Surrogate-model predictions

zinc-blende GaAs, Ca at the Ga position adjacent to Se at the As position (CaGa–SeAs) / surrogate HSE06 / binding energy (positive if they attract) (Fermi level at mid-gap) 0.66 eV
alpha-Al2O3 [R-3c], Ga on O's site next to Nb on Al's site / ML-estimated HSE06 / binding energy (positive if they attract) (Ga_O(+1) + Nb_Al(+2) → Ga_O–Nb_Al(+3)) 0.39 eV